Learned estimates of DFT results for possibly hypothetical materials (not simulated directly):

[ML-r2SCAN] HfIrMg₆ [R-3m]: energy of formation = -0.15 eV/atom
[ML-DD-RSH-CAM] sodium monophosphide (NaP) [P2₁2₁2₁], Si(P) defect (remark: further charges may be stable): transition level above valence band (0/-1) = 0.78 eV
[ML-HSE06] BaLaSbTe [R3m], N(Te) defect (remark: further charges may be stable): transition level above valence band (+1/0) = 0.08 eV
[ML-r²SCAN with HSE06's shift] non-crystalline Al₁₈.₂Hf₁₁.₆Si₆.₅O₆₃.₆ (remark: a learned potential made the glass; this method failed a lab check): predicted Tauc gap = 5.96 eV